Crystal; Space group; Case; Functional; Remark; Formation energy with the Fermi level at midgap [eV]
C₁₃H₁₂O₂S₂; No. 4; H interstitial (Hᵢ), in the growth environment that most promotes this defect; ML-r²SCAN with HSE06 band edges; further charges may be stable; 1.30